Estimates, from a fitted model

Reminder to self: ML-estimated total thermal conductivity of Sn₀.₀₅Pb₀.₉₅S = 2.1 W/mK.

Reminder to self: ML-estimated band gap E_g of Ag₂MgSiSe₄ = 2.7 eV.

Reminder to self: ML-estimated enthalpy of formation from the elements of erbium oxyfluoride (ErOF) = -4.3 eV/atom.

Reminder to self: ML-estimated electron effective mass m_e* of BrInSe = 0.291 m₀.